Machine-learning estimates, not calculations

Calculations on Al on Hf's site next to a vacancy of Hf in monoclinic HfO2 (P21/c) with ML-HSE06 (remark: shallow levels aren't counted) yield a transition level above valence band (-3/-5) of 2.46 eV. With ML-predicted HSE06, we obtain for C on the O sublattice and a single In atom replacing Al on neighbouring sites in theta-Al2O3 a binding energy (positive if they attract) (C_O(-2) + In_Al(0) → C_O–In_Al(-2)) of 0.6 eV. With estimated r2SCAN, we obtain for interstitial indium diffusion in SiC (P63mc) (4H, charge +1) a migration barrier of 2.25 eV.